Estimated by a model fitted to DFT

P4/mmm CoPt(001) on I41/amd TiO2(112) by estimated r2SCAN+rVV10 (remark: this method failed a lab check: work of separation) → work of separation 1.8 J m⁻²
YSi(010) covered by Pb(100) by estimated r2SCAN+rVV10 → work of separation 1.38 J m⁻²
La$_4$O$_4$Se$_3$(100) covered by NaHoS$_2$(0001) by estimated r2SCAN+rVV10 → work of separation 0.75 J m⁻²
Rb$_2$HgO$_2$(001) covered by WSe$_2$(0001) by estimated r2SCAN+rVV10 → work of separation 0.24 J m⁻²
Pm-3m TbHg(100) on C2/c GdNbO4(010) by estimated r2SCAN+rVV10 (remark: this method failed a lab check: work of separation) → work of separation 1.89 J m⁻²
MoGe$_2$(001) covered by Bi$_2$Ru$_2$O$_7$(111) by estimated r2SCAN+rVV10 → work of separation 2.97 J m⁻²
P-3m1 ZrS2(0001) on Fm-3m PbSe(111) by estimated r2SCAN+rVV10 → work of separation 0.28 J m⁻²
LaZn$_5$(10$\bar{1}$0) covered by Pt$_2$Ge$_3$(001) by estimated r2SCAN+rVV10 → work of separation 2.46 J m⁻²
Cmcm ZrSi2(021) on Pm-3m TmTl(110) by estimated r2SCAN+rVV10 → work of separation 2.29 J m⁻²
MgCu$_2$(110) covered by NbPd$_3$(001) by estimated r2SCAN+rVV10 → work of separation 3.49 J m⁻²
R-3m KSmS2(0001) on P-3m1 Ge2Sb2Te5(0001) by estimated r2SCAN+rVV10 → work of separation 0.25 J m⁻²
TaS$_3$(10$\bar{2}$) covered by NiTe$_2$(0001) by estimated r2SCAN+rVV10 → work of separation 0.23 J m⁻²
Cu(001)–BaWO$_4$(101) interface by estimated r2SCAN+rVV10 (remark: this method failed a lab check: a work of adhesion's change between two substrates) → work of separation 0.57 J m⁻²
Pmmn Cu3Al(100) on Pnma BaBr2(101) by estimated r2SCAN+rVV10 (remark: this method failed a lab check: work of separation) → work of separation 0.36 J m⁻²
R-3m Ca2AsI(0001) on P63/mmc Al5C3N(0001) by estimated r2SCAN+rVV10 → work of separation 0.22 J m⁻²
R-3m HgIn(10-14) on P-3m1 Ti2O(01-11) by estimated r2SCAN+rVV10 → work of separation 2 J m⁻²